A fitted model's guesses for known or invented materials (not first-principles results).

ML-r²SCAN+rVV10 with HSE06 band edges gives Os(0001) on fluorite-type CeO<sub>2</sub>(110) a Φ<sub>Bn</sub> of 0.83 eV. ML-r²SCAN+rVV10 with HSE06 band edges gives Ga(010) on litharge-type SnO(001) a Φ<sub>Bn</sub> of -0.24 eV. ML-r²SCAN+rVV10 with HSE06 band edges predicts that Rh(001) on Sn-terminated orthorhombic perovskite-type CaSnO<sub>3</sub>(010) has a Φ<sub>Bn</sub> of 1.72 eV. ML-r²SCAN+rVV10 with HSE06 band edges gives Pb(111) on rock salt-type MgO(110) a Φ<sub>Bn</sub> of 3.06 eV. ML-r²SCAN+rVV10 with HSE06 band edges gives Ta(110) on wolframite-type MgWO<sub>4</sub>(010) a Φ<sub>Bn</sub> of 0.48 eV. ML-r²SCAN+rVV10 with HSE06 band edges gives Re(0001) on La2O3(0001) (A-type sesquioxide structure) a Φ<sub>Bn</sub> of 1.87 eV. ML-r²SCAN+rVV10 with HSE06 band edges predicts that Bi(0001) on KBr(110) (rock salt structure) has a Φ<sub>Bn</sub> of 2.74 eV. ML-r²SCAN+rVV10 with HSE06 band edges gives Ag(111) on β-NaFeO2-type MgSiN<sub>2</sub>(100) a Φ<sub>Bn</sub> of 3.44 eV. ML-r²SCAN+rVV10 with HSE06 band edges gives Cu<sub>3</sub>Au(111) on rock salt-type KBr(110) a Φ<sub>Bn</sub> of 2.47 eV. ML-r²SCAN+rVV10 with HSE06 band edges predicts that CuZn(110) on lithiophosphate-type Li<sub>3</sub>PO<sub>4</sub>(010) has a Φ<sub>Bn</sub> of 4.50 eV. ML-r²SCAN+rVV10 with HSE06 band edges gives Bi(0001) on Li2CO3(001) (zabuyelite structure) a Φ<sub>Bn</sub> of 3.75 eV. ML-r²SCAN+rVV10 with HSE06 band edges gives Y(0001) on Hf-terminated orthorhombic perovskite-type SrHfO<sub>3</sub>(010) a Φ<sub>Bn</sub> of 1.03 eV. ML-r²SCAN+rVV10 with HSE06 band edges gives CuAu(101) on zircon-type YVO<sub>4</sub>(110) a Φ<sub>Bn</sub> of 0.45 eV. ML-r²SCAN+rVV10 with HSE06 band edges gives AgMg(110) on ZrO<sub>2</sub>(001) (tetragonal zirconia type) a Φ<sub>Bn</sub> of 0.82 eV. ML-r²SCAN+rVV10 with HSE06 band edges gives Mo(110) on BN(110) (zinc blende type) a Φ<sub>Bn</sub> of 3.23 eV. ML-r²SCAN+rVV10 with HSE06 band edges predicts that La(111) on GaN(11−20) (wurtzite structure) has a Φ<sub>Bn</sub> of 1.08 eV. ML-r²SCAN+rVV10 with HSE06 band edges predicts that Sb(0001) on paratellurite-type TeO<sub>2</sub>(101) has a Φ<sub>Bn</sub> of 1.66 eV. ML-r²SCAN+rVV10 with HSE06 band edges gives Cd(0001) on orthorhombic perovskite-type YAlO<sub>3</sub>(001) a Φ<sub>Bn</sub> of 3.31 eV. ML-r²SCAN+rVV10 with HSE06 band edges predicts that Zn(0001) on Zr-terminated orthorhombic perovskite-type CaZrO<sub>3</sub>(010) has a Φ<sub>Bn</sub> of 2.07 eV. ML-r²SCAN+rVV10 with HSE06 band edges predicts that Pd(111) on wurtzite-type GaN(10−10) has a Φ<sub>Bn</sub> of 1.77 eV. ML-r²SCAN+rVV10 with HSE06 band edges predicts that Sn(100) on fluorite-type CaF<sub>2</sub>(110) has a Φ<sub>Bn</sub> of 4.35 eV. ML-r²SCAN+rVV10 with HSE06 band edges gives Ti(0001) on ZrO<sub>2</sub>(110) (polar orthorhombic hafnia type) a Φ<sub>Bn</sub> of 1.05 eV. ML-r²SCAN+rVV10 with HSE06 band edges gives Ir(111) on scheelite-type LiYF<sub>4</sub>(101) a Φ<sub>Bn</sub> of 5.00 eV. ML-r²SCAN+rVV10 with HSE06 band edges gives Pt(111) on CaO(001) (rock salt structure) a Φ<sub>Bn</sub> of 3.37 eV.